Estimates, from a fitted model

For each compound: ML-estimated Debye temperature [K]; ML-estimated bulk modulus K [GPa]; ML-estimated formation enthalpy per atom [eV/atom]; ML-estimated thermal conductivity [W/(cm K)]; ML-estimated linear thermal expansion coefficient [×10⁻⁶ K⁻¹]
BrN: 117 7.5 0.23 0.0203 41.5
Sc$_2$Ir: 236 110 -0.8 0.121 10.9
Hf$_{0.03}$Ta$_{0.97}$: 258 200 -0.03 0.437 6.5
LaFe$_3$Ge$_5$: 367 120 -0.35 0.0359 14.8
HfC$_2$: 511 220 -0.48 0.281 7.3
Al$_{0.9}$Re$_{0.1}$: 446 100 -0.17 0.225 14.9
Tl$_2$S$_2$Pd: 141 37 -0.39 0.0107 17.4
Ba3MgPtO6: 348 110 -2.5 0.0175 12.4
FeNi$_2$Se$_2$: 247 76 -0.30 0.081 15.7
Bi2Rh2.88Ni0.12S2: 207 100 -0.40 0.0349 13.0
EuCu$_2$Sb$_{0.29}$As$_{1.71}$: 222 63 -0.64 0.079 17.0
La$_3$Mg$_4$B$_3$: 316 53 -0.29 0.167 10.7
HfNbWCrZr: 268 160 -0.08 0.184 6.7
V$_{20.4}$Rh$_{5.7}$Sn$_{3.705}$Ge$_{0.195}$: 405 190 -0.29 0.069 9.6
La$_2$Mn$_3$Ni$_9$P$_7$: 404 140 -0.8 0.052 13.3
WC$_{3.78}$Rh$_{0.42}$: 640 310 0.07 0.414 4.5
Cr$_2$Ge$_3$: 401 100 -0.09 0.0458 19.0
RbNi$_2$Se$_3$: 175 28 -0.63 0.0172 24.8
NbAlAu$_2$ [Fm-3m]: 171 170 -0.32 0.181 12.7
In0.03TeIr0.97: 197 120 -0.08 0.106 9.7
Ir$_3$Os: 419 360 -0.02 1.06 5.8
Hf$_3$Sr$_7$: 144 19 0.09 0.054 18.4
Sr$_2$LiAlNi$_2$Ge$_3$: 296 60 -0.56 0.133 15.2
Li$_2$InSi$_3$: 426 58 -0.16 0.0414 13.8